# ML estimates for materials that may not exist (not simulated directly)

Formula & Space group & System & Functional & Remark & Acceptor level (1-/0) above Ev [eV] \\
\hline
SiSeS & P2_1/c & Sb_Se & ML-DD-RSH-CAM & further charges may be stable & 2.5 \\
BaSr2Sb2 & P-3m1 & Sb_i & ML-HSE06 & further charges may be stable & 1.0 \\
Ag2InGaTe4 & I-4 & N_Te & ML-HSE06 & further charges may be stable & 0.0 \\
AgIn3P2Se2 & P-4m2 & P_Se & ML-r²SCAN+rVV10 with HSE06 band edges & further charges may be stable & 0.6 \\